At the ML-PBEsol level, CrNi2 (space group P6/mmm) shows a bulk modulus of 240 GPa.

At the ML-r2SCAN level, Ca2Zr4Bi4Ir2RuC (space group I4/mmm) shows a bulk modulus of 85 GPa.

According to ML-PBEsol, V4Co3IrAu2 (space group P-1, No. 2) has a bulk modulus of 231 GPa.

According to ML-r2SCAN+rVV10, CoNi2Se3 (space group P21/m, No. 11) has a bulk modulus of 39 GPa.

At the ML-r2SCAN+rVV10 level, ZrGeSe2S2 (space group Pmn21) shows a bulk modulus of 30 GPa.

According to ML-r2SCAN+rVV10, BiSeS5 (space group P1, No. 1) has a bulk modulus of 15 GPa.

According to ML-r2SCAN, RbZr7TeMo6S12 (space group P-1, No. 2) has a bulk modulus of 61 GPa.

At the ML-r2SCAN level, Rh3ZnC (space group Pm-3m, No. 221) shows a bulk modulus of 239 GPa.

At the ML-r2SCAN+rVV10 level, HgGa2Se2 (space group P-6m2) shows a bulk modulus of 26 GPa.

According to ML-r2SCAN, Th3AlC3 (space group P4/mmm, No. 123) has a bulk modulus of 126 GPa.

According to ML-r2SCAN, Ni6Sn2O (space group Fm-3m) has a bulk modulus of 184 GPa.

At the ML-r2SCAN+D4 level, KNi2Se3 (space group R-3m, No. 166) shows a bulk modulus of 34 GPa.